Neural-network predictions (not calculations).

K2InBiSn4 (Cc) (temperature: 300) was studied in ML-r2SCAN+rVV10, where its mean lattice thermal conductivity with one isotope of each element at 300 K by the Boltzmann equation in r2SCAN equals 0.62 W/(m K).
Within ML-r2SCAN+D3, glassy Se$_{0.48}$Ge$_{0.34}$Te$_{0.18}$ (remark: a learned potential made the glass) is found to have a formation energy of -0.11 eV/atom.
AgBC$_4$N$_4$ (P-43m) was studied in ML-r2SCAN meta-GGA (remark: without LO-TO splitting), where its highest zone-center phonon frequency equals 2376 cm-1.
Within ML-r2SCAN meta-GGA, the (011) surface of BiSbCl8 (Pnma) is found to have an ionization energy of 8.29 eV.
A substitutional boron impurity at the tellurium site in TeO$_2$ (P2$_1$2$_1$2$_1$) was studied in ML-DD-RSH-CAM (remark: further charges may be stable), where its transition level above valence band (0/-1) equals 1.56 eV.
a crystalline Sc$_3$Zr gate electrode on a-Al$_2$O$_3$ was studied in ML-r2SCAN meta-GGA (remark: a learned potential made the glass), where its unrelaxed work of separation equals 4.60 J/m².
Within ML-r2SCAN with HSE06 band edges, Ti$_3$Ir deposited on α-Ga$_2$O$_3$(0001) (remark: this method failed a lab check) is found to have an electron barrier of -0.02 eV.
Within ML-r2SCAN+rVV10 with HSE06 band edges, the Tm$_2$O$_2$S(01-11)/InAs(111)A heterojunction (remark: 4f levels left out) is found to have a valence offset (film less substrate) of -2.09 eV.
Within ML-r2SCAN meta-GGA, SrY$_2$PN$_4$F (I4/mcm) is found to have a predicted band gap of 2.36 eV.
glassy Se$_{0.82}$As$_{0.12}$Ga$_{0.06}$ was studied in ML-HSE06 hybrid DFT (remark: a learned potential made the glass), where its predicted gap without tail states equals 2.01 eV.
A pair of Ru_Ag and Ag_Ru antisite defects in Ag$_3$RuC$_4$ (Immm) (charge: 0) was studied in ML-r2SCAN meta-GGA, where its energy to exchange two nearby atoms equals 1.83 eV.
BiGaO3/Sr0.5Ca0.5ZrO3 on Ba0.5Sr0.5Zr0.25Hf0.75O3(001) was studied in an ML model of a dielectric-dependent hybrid + SOC (remark: this method failed a lab check), where its hole barrier from the first layer into the second equals 1.27 eV.